amorphous Hf72Si15B13 oxide by ML-r2SCAN (remark: a learned potential made the glass) -> static dielectric constant 14.1
Ag2 Hf1 Ir1 Sc3 Tc7 in P31m by ML-r2SCAN -> shear elastic modulus 57 GPa
Cmc21 Al4CO4(110) on Pnma GdAlO3(001) by ML-r2SCAN+rVV10 with HSE06 band edges (remark: 4f levels left out) -> hole barrier from Al₄CO₄ into GdAlO₃ 0.86 eV
Be1 Cu6 O10 Sr3 in P2₁/c by ML-r2SCAN+U -> CBM effective mass 3.8 m_0
Ti3FePd12 in P-6m2, (0001) surface by ML-r2SCAN -> vacuum work function 4.75 eV
melt-quenched amorphous Ta₇₄Si₁₅B₇Ni₄ by ML-r2SCAN (remark: a learned potential made the glass; the modulus is about 15% above a fully relaxed glass's) -> tensile modulus 183 GPa
In0.625Al0.375As/In0.6875Al0.3125P on InP(001) by ML-HSE06+SOC (remark: this method failed a lab check) -> electron barrier from In₀.₆₂₅Al₀.₃₇₅As into In₀.₆₈₇₅Al₀.₃₁₂₅P 0.37 eV
O13 P4 Pr2 in C2/c, for T = 300 K by ML-r2SCAN -> lattice thermal conductivity without isotope scattering 2.00 W m⁻¹ K⁻¹
I6 Rb1 Sr2 Tl1 in R3 by ML-r2SCAN+rVV10 -> shear elastic modulus 4.62 GPa
Ag1 As1 Mg1 O4 in Pnma by ML-HSE06 -> estimated E_g 3.11 eV
junction between YGa₀.₇₅Lu₀.₂₅O₃ and PbTiO₃, strained to KTa₀.₂₅Nb₀.₇₅O₃ (001) by an ML model of a dielectric-dependent hybrid+SOC (remark: this method failed a lab check) -> electron barrier from YGa₀.₇₅Lu₀.₂₅O₃ into PbTiO₃ -2.44 eV
hexagonal CdSe (10-10)/cubic Ge (100) junction by ML-r2SCAN+rVV10 (remark: this method failed a lab check) -> ideal work of separation (W_sep) 0.96 J m-2
Ba4 O6 Pt1 in R-3c, (01-12) surface plane, from the bulk band edges by ML-HSE06 -> ionization potential (IP) 2.45 eV
Zr(0001) on TiO2-ended BaTiO3(001) (cubic perovskite structure) by ML-r2SCAN+rVV10 with HSE06 band edges -> Schottky barrier Φ_n -0.06 eV
amorphous Al56Zr24Hf20 oxide by ML-r2SCAN with HSE06's shift (remark: a learned potential made the glass; this method failed a lab check) -> estimated optical band gap (Tauc) 5.52 eV
CrNi2In in P4/mmm by ML-r2SCAN -> shear elastic modulus 64 GPa
H-terminated diamond (111)–ZrRh₃ interface by ML-r2SCAN -> specific interface energy γ_i 0.88 J m-2
Al2 Ir3 La1 in P6/mmm, (10-10) surface plane by ML-r2SCAN -> surface energy γ 1.96 J m-2
I-42d CuGaSe2(110) on Pbam Ca2SnO4(111) by ML-r2SCAN+rVV10 (remark: this method failed a lab check) -> ideal work of separation (W_sep) 0.96 J m-2
PtIn2 on diamond(110) by ML-r2SCAN with HSE06 band edges (remark: this method failed a lab check) -> Schottky barrier Φ_n 4.08 eV
bilayer PbBi₂Se₄ by ML-r2SCAN+rVV10 (remark: this method failed a lab check) -> work of adhesion (W_ad) 0.294 J m-2
Be1 Se9 Te5 Zn13 in I4/m, fluorine substituting for selenium, growth conditions giving the lowest defect formation energy by ML-r2SCAN+rVV10 with HSE06 band edges (remark: further charges may be stable) -> ΔH_f (E_F = E_VBM + E_g/2) 1.74 eV
Mg15 Nb32 O96 Zn1 in C2, V_Mg migration, ion charge: 3, path: the easiest by ML-HSE06 on a learned potential's paths -> activation energy for migration 1.69 eV
MoSi-terminated Mo₃Si (001) with a Cd (0001) overlayer by ML-r2SCAN+rVV10 (remark: this method failed a lab check) -> separation work 2.11 J m-2
a-Hf₀.₈Sr₀.₂O₁.₃₁N₀.₃₃/InGaAs₂ interface by ML-r2SCAN with hybrid band edges (remark: a learned potential made the glass; this method failed a lab check) -> electron barrier height 2.55 eV
CuPd(110) on Li2SiO3(100) (lithium metasilicate structure) by ML-r2SCAN+rVV10 with HSE06 band edges -> Schottky barrier Φ_n 3.69 eV
glassy Te₅₈B₃₂Ni₁₀ by ML-r2SCAN (remark: a learned potential made the glass; the modulus is about 15% above a fully relaxed glass's) -> tensile modulus 30.2 GPa
C₁₂H₉BrN₂O in P-1 by ML-r2SCANh (remark: without LO-TO splitting) -> highest phonon wavenumber at q = 0 (without LO–TO splitting) 3173 1/cm
I-42d MgGeAs2(001) on P4/nbm BaAl2Te4(100) by ML-r2SCAN+rVV10 with HSE06 band edges -> hole barrier from MgGeAs₂ into BaAl₂Te₄ 0.83 eV
YbEu3Sb4O16 in P-43m by ML-r2SCAN and HSE06 -> total (electronic + ionic) dielectric constant 14.2
Al2 Co1 Nb9 O48 Sc9 Ta3 in P1 by ML-HSE06 -> estimated E_g 3.43 eV
O6 Te1 W1 in Fd-3m by ML-r2SCAN -> ΔE_f -1.57 eV per atom